# Predictions of a model fitted to DFT for real and hypothetical materials (not calculations)

## amorphous Si15As11Se74
ML-r2SCAN+D3 results
remark: a learned potential made the glass
formation energy: -0.2 eV per atom

## amorphous 66.7SiO2·16Al2O3·9.3La2O3·8Y2O3
ML-r2SCAN results
remark: a learned potential made the glass
formation energy: -3.2 eV per atom

## amorphous 96GeO2·4TiO2
ML-r2SCAN results
remark: a learned potential made the glass
formation energy: -2.1 eV per atom

## amorphous Si0.7Ta0.3O1.785N0.243
ML-r2SCAN results
remark: a learned potential made the glass
formation energy: -2.6 eV per atom

## amorphous Ge70Al30 oxynitride with 8% N
ML-r2SCAN results
remark: a learned potential made the glass
formation energy: -2.2 eV per atom

## amorphous Si0.36Y0.34Sr0.3O0.83N0.467
ML-r2SCAN results
remark: a learned potential made the glass
formation energy: -2.6 eV per atom

## amorphous As17Te78Sb5
ML-r2SCAN+D3 results
remark: a learned potential made the glass
formation energy: 0.1 eV per atom

## amorphous 51SiO2·49TiO2
ML-r2SCAN results
remark: a learned potential made the glass
formation energy: -2.9 eV per atom

## amorphous Ga13Te27Se7S53
ML-r2SCAN+D3 results
remark: a learned potential made the glass
formation energy: -0.2 eV per atom

## amorphous Si60Ti26Y14 oxide
ML-r2SCAN results
remark: a learned potential made the glass
formation energy: -3.1 eV per atom

## amorphous Si37As10Sb7Se6S40
ML-r2SCAN+D3 results
remark: a learned potential made the glass
formation energy: -0.3 eV per atom

## amorphous Si0.55La0.45O1.204N0.38
ML-r2SCAN results
remark: a learned potential made the glass
formation energy: -2.8 eV per atom

## amorphous Ge0.9Y0.1O1.593N0.238
ML-r2SCAN results
remark: a learned potential made the glass
formation energy: -2.0 eV per atom

## amorphous Sn0.62Si0.38O1.063N0.624
ML-r2SCAN results
remark: a learned potential made the glass
formation energy: -1.5 eV per atom

## amorphous Al63Sb30La7 oxide
ML-r2SCAN results
remark: a learned potential made the glass
formation energy: -2.7 eV per atom

## amorphous S93Al7 oxide
ML-r2SCAN results
remark: a learned potential made the glass
formation energy: -2.0 eV per atom

## amorphous Si0.39Al0.33Y0.28O1.547N0.099
ML-r2SCAN results
remark: a learned potential made the glass
formation energy: -3.1 eV per atom

## amorphous As96Y4 oxynitride with 28% N
ML-r2SCAN results
remark: a learned potential made the glass
formation energy: -1.4 eV per atom

## amorphous Ge91Mg9 oxynitride with 14% N
ML-r2SCAN results
remark: a learned potential made the glass
formation energy: -1.9 eV per atom

## amorphous Si0.55Ti0.45O1.31N0.46
ML-r2SCAN results
remark: a learned potential made the glass
formation energy: -2.4 eV per atom

## amorphous As34Se8S58
ML-r2SCAN+D3 results
remark: a learned potential made the glass
formation energy: 0.0 eV per atom

## amorphous Si0.64Ta0.21Mg0.15O1.103N0.568
ML-r2SCAN results
remark: a learned potential made the glass
formation energy: -2.2 eV per atom

## amorphous Ga84Ti11Sc5 oxynitride with 10% N
ML-r2SCAN results
remark: a learned potential made the glass
formation energy: -2.2 eV per atom

## amorphous Si0.9Al0.1O1.058N0.595
ML-r2SCAN results
remark: a learned potential made the glass
formation energy: -2.2 eV per atom

## amorphous S74Y26 oxynitride with 34% N
ML-r2SCAN results
remark: a learned potential made the glass
formation energy: -2.0 eV per atom

## amorphous 91.3SiO2·8.7Al2O3
ML-r2SCAN results
remark: a learned potential made the glass
formation energy: -2.9 eV per atom

## amorphous 55Al2O3·32.6MgO·12.4SiO2
ML-r2SCAN results
remark: a learned potential made the glass
formation energy: -3.1 eV per atom

## amorphous La0.46Si0.38Al0.16O0.898N0.528
ML-r2SCAN results
remark: a learned potential made the glass
formation energy: -2.6 eV per atom

## amorphous Si61Al30Ti9 oxynitride with 19% N
ML-r2SCAN results
remark: a learned potential made the glass
formation energy: -2.6 eV per atom

## amorphous Ge40Se17S43
ML-r2SCAN+D3 results
remark: a learned potential made the glass
formation energy: -0.2 eV per atom

## amorphous 58.6MgO·14Ta2O5·13.4Al2O3·14SiO2
ML-r2SCAN results
remark: a learned potential made the glass
formation energy: -3.0 eV per atom

## amorphous 59.6Al2O3·15.8Sc2O3·24.6SiO2
ML-r2SCAN results
remark: a learned potential made the glass
formation energy: -3.2 eV per atom